Estimates, from a fitted model

# ML-estimated room-temperature thermal conductivity [W/(m K)]; ML-estimated hardness [GPa]
BaH4SO6 is 1.08 1.13
K3LaBr6 is 0.71 0.432
Ho2Se3 is 1.98 2.71
Sn4As0.0265P2.6235 is 19.9 1.90
Na2ZrTeO6 is 3.73 7.3
CaNiSb [F-43m] is 23.3 4.06
PbSe0.03S0.97 is 1.79 0.64
TmCoSb is 2.38 5.5
MoBe2 is 46.8 12.1
Ca3SnS [Pm-3m] is 1.48 2.97
Sr4GdB3O10 is 1.53 5.8
CsInAg8S6 is 0.248 0.88
TiZnO is 5.4 6.0
Tl3Ga5O12 is 5.0 8.2
Sc0.95Yb0.05BSe3 is 2.98 2.77
NaCa3TeCO8 is 1.39 3.75
Rb3Tl2Cl8.92F0.08 is 0.59 0.62
La3AlPdS7 is 1.16 4.27
Gd1.25O3Pr0.75 is 2.05 7.1
Sn2Ge3S6 is 1.04 1.03
Zr0.9063V0.1007O2 is 3.94 11.0
Ba3InSb3 is 0.77 2.08
Zn0.91Be0.09Se [F-43m] is 5.8 1.85
BaCuSe2 is 0.91 1.42
NdNiSb is 6.1 4.00
K2Tm2SeO3 is 3.14 3.01
Sm3Fe5O12 is 4.81 10.7
Mg0.7Zn0.3SiN2Yb0.02O0.03 is 10.5 16.8
Cd0.58Ba0.42F2 [Fm-3m] is 1.72 1.55
K4Er6Ge7O25 is 2.79 6.7
GdAs0.44P0.56 is 4.02 5.2
Ca2GeSe4 is 1.48 2.28